Machine-learning estimates, not calculations

Q: What does ML-r2SCAN+rVV10 give for CaZrO$_3$(001) on a Ca$_3$WO$_6$(10$\bar{1}$) substrate?
A: The work of separation is 2.41 J/m^2.

Task: estimate the ML-r2SCAN+rVV10 result for I4/mmm TiH2(101) on R-3m As(0001).
Answer: work of separation 0.8 J/m^2

Q: What does ML-r2SCAN+rVV10 give for GaPO$_4$(0001) on a KLaTe$_2$(0001) substrate?
A: The work of separation is 0.89 J/m^2.

Task: estimate the ML-r2SCAN+rVV10 result for TiRe(100) on an IrO$_2$(110) substrate.
Answer: work of separation 6.19 J/m^2

Task: estimate the ML-r2SCAN+rVV10 result for Po(100) on a MoSi$_2$(001) substrate.
Answer: work of separation 1.73 J/m^2

Task: estimate the ML-r2SCAN+rVV10 result for P-31m Ta2N(0001) on R3m ZrCl2(0001) (remark: this method failed a lab check: work of separation).
Answer: work of separation 0.27 J/m^2

Task: estimate the ML-r2SCAN+rVV10 result for K(110) in contact with baddeleyite-structured HfO$_2$(001) (remark: this method failed a lab check: a work of adhesion's change between two substrates).
Answer: work of separation 0.81 J/m^2

Task: estimate the ML-r2SCAN+rVV10 result for VN(100) on a Ta$_5$B$_6$(010) substrate.
Answer: work of separation 2.49 J/m^2